According to ML-DFT (r2SCAN), a (101)-oriented CaMgAlPN4 surface (I-4, no. 82) has an E_vac − E_VBM of 3.46 eV.

At the ML-r2SCAN+rVV10 level, a (100)-oriented RbTlCdSe3 surface (C2/c, no. 15) shows an E_vac − E_VBM of 4.86 eV.

According to ML-DFT (r2SCAN), a (2-1-11)-oriented Al2IrO6 surface (P-31m, no. 162) has an E_vac − E_VBM of 6.92 eV.

At the ML-DFT (r2SCAN) level, the (10-3) surface of Fe9O10 (P-1) shows an E_vac − E_VBM of 3.84 eV.

At the ML-r2SCAN+rVV10 level, a (111)-oriented BaSrPb surface (Pnma, no. 62) shows an E_vac − E_VBM of 2.47 eV.

According to ML-r2SCAN+rVV10, a (101)-oriented CsRbSm2S4 surface (Pmma, no. 51) (remark: 4f levels left out) has an E_vac − E_VBM of 4.29 eV.

According to ML-r2SCAN+rVV10, a (100)-oriented InGa3Se4 surface (Pnma, no. 62) has an E_vac − E_VBM of 5.62 eV.

At the ML-DFT (r2SCAN) level, a (110)-oriented BaCaMgMoO6 surface (F-43m, no. 216) shows an E_vac − E_VBM of 5.83 eV.

According to ML-DFT (r2SCAN), the (001) surface of GeB2O5 (Pbcn) has an E_vac − E_VBM of 8.13 eV.

At the ML-r2SCAN+rVV10 level, the (111) surface of Cs3Ac3CeSeS7 (C2/m) shows an E_vac − E_VBM of 4.48 eV.

According to ML-DFT (r2SCAN), a (102)-oriented lithium ditungstate surface (C2, no. 5) has an E_vac − E_VBM of 7.79 eV.

At the ML-r2SCAN+rVV10 level, a (11-1)-oriented Ca2Hf3O8 surface (C2/m, no. 12) shows an E_vac − E_VBM of 6.39 eV.

At the ML-DFT (r2SCAN) level, the (100) surface of La2S6O21 (P-1) shows an E_vac − E_VBM of 8.64 eV.

According to ML-r2SCAN+rVV10, the (100) surface of Sr2Si5N8 (Pmn21) has an E_vac − E_VBM of 5.41 eV.

At the ML-r2SCAN+rVV10 level, a (011)-oriented Be5Al6O14 surface (P1, no. 1) shows an E_vac − E_VBM of 6.81 eV.

According to ML-r2SCAN+rVV10, a (100)-oriented SrCuSbSe3 surface (P-1, no. 2) has an E_vac − E_VBM of 4.64 eV.

According to ML-r2SCAN+U, a (0001)-oriented Ni5O8 surface (R-3m, no. 166) has an E_vac − E_VBM of 5.33 eV.

At the ML-r2SCAN+U level, a (100)-oriented Ba16GeO17 surface (P21/m, no. 11) shows an E_vac − E_VBM of 2.54 eV.

At the ML-DFT (r2SCAN) level, a (0001)-oriented Mg4SSe3 surface (R3m, no. 160) shows an E_vac − E_VBM of 6.27 eV.

According to ML-DFT (r2SCAN), a (102)-oriented HgGa2SnP4 surface (I-42m, no. 121) has an E_vac − E_VBM of 5.41 eV.

At the ML-DFT (r2SCAN) level, the (110) surface of Li3La3As4 (I-43d) shows an E_vac − E_VBM of 3.81 eV.

According to ML-r2SCAN+rVV10, the (310) surface of Cs3CeHo2Te6 (C2/m) (remark: 4f levels left out) has an E_vac − E_VBM of 3.32 eV.

According to ML-DFT (r2SCAN), a (001)-oriented C6H10O surface (P212121, no. 19) has an E_vac − E_VBM of 5.25 eV.

According to ML-r2SCAN+rVV10, a (010)-oriented K2Mg2CdTe4 surface (P1, no. 1) has an E_vac − E_VBM of 4.54 eV.

According to ML-DFT (r2SCAN), a (100)-oriented Au9Al27As18TeSe17 surface (Pmm2, no. 25) has an E_vac − E_VBM of 5.19 eV.

According to ML-r2SCAN+rVV10, a (001)-oriented AlCdAgBi2Te3Se3 surface (P2/c, no. 13) has an E_vac − E_VBM of 5.37 eV.

At the ML-DFT (r2SCAN) level, a (21-31)-oriented phenacite-type zinc germanate surface shows an E_vac − E_VBM of 6.74 eV.

According to ML-DFT (r2SCAN), the (10-1) surface of KBiO(MoO4) (P-1) has an E_vac − E_VBM of 5.97 eV.

At the ML-r2SCAN+U level, the (001) surface of Zn3Ba4Sb2O12 (C2/c) shows an E_vac − E_VBM of 4.80 eV.

At the ML-r2SCAN+rVV10 level, a (111)-oriented double perovskite Ba2CaTeO6 surface shows an E_vac − E_VBM of 3.38 eV.

At the ML-r2SCAN+rVV10 level, a (11-21)-oriented ClO3F surface (P-31m, no. 162) shows an E_vac − E_VBM of 9.12 eV.

At the ML-DFT (r2SCAN) level, a (0001)-oriented BrO surface (R-3m, no. 166) shows an E_vac − E_VBM of 6.87 eV.